{"compound": "CoH18N2O12P2S2", "space_group": "P1", "method": "ML-r2SCAN+U+rVV10 shifted to the HSE06 gap", "estimated onset above band gap [eV]": 1.095}